Estimates, from a fitted model

Columns: ML-estimated ΔH_f [eV/atom]; ML-estimated volume per atom [Å³ per atom]; ML-estimated highest phonon frequency [cm⁻¹]; ML-estimated elastic modulus [GPa]; ML-estimated isotropic shear modulus [gigapascals]
MgPbO3: -1.82 12.03 597 173 67
Te0.9Se0.1: -0.03 32.7 165 41.1 15.5
Hf0.95Zr0.05O0.935: -2.81 12.57 548 290 119
CsAg9Te5: -0.25 25.7 172 32.7 12.3
TbOF: -4.21 13.45 495 181 70
MnH2: -0.12 7.64 1483 112 45.2
NbSiAs4: -0.41 18.27 403 192 81
Ge5Si4: -0.04 21.4 450 140 59
LuSi3: -0.38 16.70 386 153 60
Ge3W5: 0.03 15.02 310 284 107
Ba8Cd2As2Pt2O19: -2.28 16.16 755 98 37.6
TiGe3Te3S2: -0.48 24.3 330 49.7 19.7
Te0.995O0.005: -0.03 34.1 162 43.0 16.5
H2MgBr2O: -1.49 17.50 2175 32.2 13.0
Ag3P: 0.03 17.45 259 71 25.1
Si2Ru3: -0.48 13.06 449 270 101
Mn2Cu5: 0.00 12.78 267 131 49.0
Ca3B6O11F2: -3.12 10.37 1476 126 52
P21/m TbP5: -0.65 20.3 498 92 37.8
AlTl3S3: -0.69 26.9 448 24.8 9.7
PdF: -0.97 13.52 395 65 24.2
Ti2O5: -3.02 11.29 891 200 76
YPd: -0.86 21.6 128 85 30.9
EuCoO2.7306Se0.2374: -2.33 12.12 624 153 58
TmRu: -0.49 18.62 184 136 53
Ag3AsF8: -1.74 14.15 616 26.9 10.2
Pnma Dy4Ti: -0.03 28.4 162 62 24.1
Li7Ce2C3Se3N7: -1.02 15.21 1707 64 25.0
ErF10MgPdRb: -3.07 14.37 667 68 26.6
Ir0.134Rh0.536S2: -0.50 16.51 474 173 72
BiTeF: -1.13 25.6 228 34.4 13.3
LaCu: -0.15 24.4 126 39.8 14.5